These calculated values have been blurred a little, so none is exact

{"compound": "monoclinic HfO2", "space_group": "P21/c", "system": "Y on Hf's site next to a vacancy of O", "method": "approximate HSE", "double acceptor level (-/2-) above E_v [eV]": 5.52}